ML-r2SCAN+rVV10 predicts that P63/m Ti3Se4(11-20) on P6/mmm ScB2(11-20) (remark: this method failed a lab check) has a work of separation of 1.64 J/m². ML-r2SCAN+rVV10 gives I4/mmm Ca4Sb2O(001) on Fm-3m ThP(100) (remark: this method failed a lab check) a work of separation of 0.94 J/m².